Machine-learning estimates, not calculations

P migration by the interstitial mechanism in SiO2 (space group P3221) (α-quartz, charge +3) was studied in surrogate hybrid DFT (HSE06), where its migration barrier equals 1.18 eV.

The scandium-beryllium pair (Sc_Al–Be_Al) in corundum (aluminum oxide) was studied in surrogate hybrid DFT (HSE06) (remark: shallow levels aren't counted), where its (0/-1) defect level above the top of the valence band equals 1.29 eV.

Within ML-hybrid DFT (HSE06), Cl on F's site next to La on Ca's site in CaF2 (space group Fm-3m) (remark: shallow levels aren't counted) is found to have a (+2/+1) defect level below the bottom of the conduction band of 8.14 eV.

Within estimated hybrid DFT (HSE06), the tantalum-tin pair (Ta_Al–Sn_Al) in w-aluminum nitride (remark: shallow levels aren't counted) is found to have a (+3/+2) defect level below the bottom of the conduction band of 2.66 eV.

The vacancy-yttrium pair (V_Hf–Y_Hf) in hafnia (space group Pca2_1) was studied in ML-estimated hybrid DFT (HSE06), where its binding energy E_b (isolated defects minus complex) for Y_Hf× + V_Hf× → (Y_Hf-V_Hf)× equals 0.88 eV.

Within ML-hybrid DFT (HSE06), Ge on Si's site next to interstitial Co in 4H-SiC (space group P63mc) is found to have a binding energy E_b (isolated defects minus complex) for Ge_Si× + Co_i× → (Ge_Si-Co_i)× of 0.04 eV.

Within ML-predicted DFT (r2SCAN), interstitial nickel diffusion in tetragonal zirconium dioxide (space group P4_2/nmc) (q=0) is found to have a migration barrier of 1.43 eV.

Within ML-predicted hybrid DFT (HSE06), interstitial sulfur diffusion in wurtzite gallium(III) nitride (space group P6_3mc) (q=+2) is found to have a migration barrier of 1.38 eV.

The nickel-copper pair (Ni_Ti–Cu_Sr) in antiferrodistortive STO was studied in ML-estimated hybrid DFT (HSE06) (remark: shallow levels aren't counted), where its (-1/-2) defect level above the top of the valence band equals 1.24 eV.

Within ML-estimated hybrid DFT (HSE06), the manganese-tin pair (Mn_i–Sn_Si) in silicon-I (remark: shallow levels aren't counted) is found to have a (+2/+1) defect level above the top of the valence band of 0.34 eV.

Within ML-predicted DFT (r2SCAN), interstitial lithium diffusion in zincblende zinc sulphide (space group F-43m) (q=+1) is found to have a migration barrier of 0.62 eV.

B on Mg's site next to Fe on Mg's site in MgO (space group Fm-3m) was studied in surrogate hybrid DFT (HSE06), where its binding energy E_b (isolated defects minus complex) for B_Mg× + Fe_Mg× → (B_Mg-Fe_Mg)× equals 1.05 eV.